Machine-learning estimates, not calculations

ML-predicted r2SCAN run on 3C-carborundum (F-43m), vacancy-mediated lithium diffusion on the silicon sublattice, singly positive finished: migration barrier = 4.59 eV